Output of a DFT surrogate for known or invented materials.

(021) Mn5B6 surface [Cmmm] by ML-RPBE -> RPBE adsorption energy of N -0.5 eV
Ag2CaZrS4 [Pc], (010) surface by an ML model of the study of adsorption in HSE06+D4 (starting from r2SCAN+rVV10's structures) -> S adsorption energy (HSE06+D4) 0.3 eV